formula; symmetry; case; theory; remark; (0/1-) level relative to the valence band maximum [eV]
Sr2SbO6P; P2_1, no. 4; Fe on the Sr site (Fe_{Sr}); ML-HSE06; further charges may be stable; 3.78
MgGeN2; Pna21; N on Ge's site; ML-HSE06; further charges may be stable; 2.96
Ca5P8; C2/m; interstitial P; ML-HSE06; further charges may be stable; 1.13
MgPd2C6S6N6; R-3, no. 148; S-site vacancy (V_{S}); ML-DD-RSH-CAM; further charges may be stable; 3.27
Au7InO12; P-1, no. 2; N on the O site (N_{O}); ML-HSE06; further charges may be stable; 2.02
In2AgPSe2; I-4m2, no. 119; Mg on the In site (Mg_{In}); ML-r2SCAN+rVV10 with HSE06 band edges; further charges may be stable; 0.04
Th3N4; Pnma, no. 62; Sc on the Th site (Sc_{Th}); ML-r2SCAN with HSE06 band edges; further charges may be stable; 0.09
GeIrSe; P21; Sb on Se's site; ML-HSE06; further charges may be stable; 0.01